Neural-network predictions for real and hypothetical materials.

- orthorhombic MgWO₄ [Cmmm, orthorhombic]: ML-r2SCAN+U shifted to the HSE06 gap refractive index at 589 nm (along c) 2.33
- K2PtCl4 [P4/mmm]: ML-r2SCAN+rVV10 shifted to the HSE06 gap refractive index at 589 nm (along c) 1.71
- orthorhombic CsNa₂AsSe₄ [I222, orthorhombic]: ML-r2SCAN+rVV10 shifted to the HSE06 gap refractive index at 589 nm (along c) 2.29
- monoclinic ordered K₆.₅Na₀.₅Br₃O₂ [Cm, monoclinic]: ML-r2SCAN+rVV10 shifted to the HSE06 gap refractive index at 589 nm (along c) 1.65